Estimates, from a fitted model

Columns: ML-estimated fundamental band gap [eV]; ML-estimated volume per atom [Å³ per atom]
Nd2GeS5 = 2.4 22
OsAlCa2O6 = 1.5 11.0
Na2Ca3Ge3O10 = 5.1 14.0
BaCdSiS3.6Se0.4 = 3.5 26
Ba0.3Ca2.7P2 = 2.0 28
Nd2BaS4 = 2.8 26
Bi3K2AsO8 [P-1] = 3.0 17.3
CaGeN2 = 3.7 13.2
Zn5MgK18S15 = 3.4 28
CuNd2CsS4 = 1.9 26
CeRuO3 = 0.59 12.2
Ba2Bi0.61As1.39Se5 = 1.2 30
Zn1.5Cu0.5AlO2N = 2.7 12.1
In2La3Sb2As3 = 0.18 28
BaH4B2O6 = 6.6 9.9
Ca2TaN3 = 2.7 15.4
Mn3Dy2CaTe7 = 1.0 29
ZnSrSiS4 = 4.1 23
ORuAl = 0.9 11.8
LaClSe2O8 = 5.0 15.6
MgSiAg2Se4 = 2.5 24
Cs1.98K0.02AgBiBr6 = 2.1 36
RuCoDy2O6 = 0.77 11.4
In0.54Ga0.46As = 0.75 25
CsGe2GaS6 [R-3m] = 3.1 26
Sc1.28Bi0.72O3 = 3.0 13.6
HgCd3GdLiTe6 = 1.2 31
BiInTe3 [R-3m] = 0.29 32
sodium hexafluorostannate = 7.1 14.2
ZnBa2O2Br2 = 3.8 23
CaLaPO = 1.7 22
Na0.5GePb1.75O0.8S3.2 = 2.3 23